Estimated by a model fitted to DFT

P63/mmc Dy(10-10) on P4/nmm ZrSiS(001) was studied in ML-r2SCAN+rVV10, where its work of separation equals 2.04 J m⁻².

Within ML-r2SCAN+rVV10, cobalt(111) [Fm-3m] grown on Ba3SnO(111) [Pm-3m] is found to have a work of separation of 2.15 J m⁻².

Within ML-r2SCAN+rVV10, TiAl(101) on TiSi2(010) (C49 structure) (remark: this method has passed no lab check, and failed one on pairs that react) is found to have a work of separation of 3.69 J m⁻².

Within ML-r2SCAN+rVV10, Pm-3m NdZn(111) on Fd-3m LiGa(111) is found to have a work of separation of 1.6 J m⁻².

Pt3Si(10-1) [C2/m] grown on La2TiO5(001) [Pnma] was studied in ML-r2SCAN+rVV10 (remark: this method failed a lab check: work of separation), where its work of separation equals 1.94 J m⁻².

Within ML-r2SCAN+rVV10, P4/nmm CuMnAs(001) on I-4 ZnGa2S4(100) (remark: this method failed a lab check: work of separation) is found to have a work of separation of 1.4 J m⁻².

iridium(001) on sodium tantalate (010) was studied in ML-r2SCAN+rVV10 (remark: this method failed a lab check: a work of adhesion's change between two substrates), where its work of separation equals 0.96 J m⁻².

Within ML-r2SCAN+rVV10, SrGa2Te4(010) [Cccm] grown on CaIr2P2(0001) [P3221] is found to have a work of separation of 1.11 J m⁻².

Ti2InN(0001) [P63/mmc] grown on aluminum fluoride (0001) [R-3c] was studied in ML-r2SCAN+rVV10 (remark: this method failed a lab check: work of separation), where its work of separation equals 1.92 J m⁻².

Within ML-r2SCAN+rVV10, zinc(0001) on platinum silicide (210) (remark: this method has passed no lab check, and failed one on pairs that react) is found to have a work of separation of 1.72 J m⁻².

Within ML-r2SCAN+rVV10, R-3m Sb2Te3(0001) on Fd-3m C(111) is found to have a work of separation of 1.47 J m⁻².

Within ML-r2SCAN+rVV10, nickel germanide (101) [Pnma] grown on Hf5Al3N(10-10) [P63/mcm] is found to have a work of separation of 3.37 J m⁻².

thulium(0001) [P63/mmc] grown on tantalum nitride (100) [Fm-3m] was studied in ML-r2SCAN+rVV10, where its work of separation equals 3.02 J m⁻².

Within ML-r2SCAN+rVV10, I4/mcm CuAl2(110) on I4/mmm TiAl3(101) is found to have a work of separation of 2.91 J m⁻².

barium stannate (100) [Pm-3m] grown on gallium phosphide (110) [F-43m] was studied in ML-r2SCAN+rVV10, where its work of separation equals 1.23 J m⁻².

Within ML-r2SCAN+rVV10, zirconium trialuminide (101) [I4/mmm] grown on LiPb(11-20) [R-3m] is found to have a work of separation of 1.49 J m⁻².

Within ML-r2SCAN+rVV10, beryllium(10-10) [P63/mmc] grown on yttrium disilicide (10-10) [P6/mmm] is found to have a work of separation of 2.08 J m⁻².

Within ML-r2SCAN+rVV10, Fm-3m SrSe(100) on P-3m1 Mg3Sb2(10-11) is found to have a work of separation of 0.69 J m⁻².

Within ML-r2SCAN+rVV10, CaAg(010) [Cmcm] grown on yttrium tetraboride (100) [P4/mbm] is found to have a work of separation of 1.94 J m⁻².

Within ML-r2SCAN+rVV10, lanthanum(001) on Mg-terminated magnesium diboride (0001) (remark: this method has passed no lab check, and failed one on pairs that react) is found to have a work of separation of 1.6 J m⁻².

Nb3Si2(100) [P4/mbm] grown on TbMg(110) [Pm-3m] was studied in ML-r2SCAN+rVV10, where its work of separation equals 2.62 J m⁻².

nickel ditelluride (0001) [P-3m1] grown on potassium(110) [Im-3m] was studied in ML-r2SCAN+rVV10, where its work of separation equals 0.79 J m⁻².

Pm-3n Nb3Ge(100) on P21/m Pt6Si5(001) was studied in ML-r2SCAN+rVV10, where its work of separation equals 4.04 J m⁻².

Ti2AlC(0001) [P63/mmc] grown on ZrNi3(10-11) [P63/mmc] was studied in ML-r2SCAN+rVV10, where its work of separation equals 5.09 J m⁻².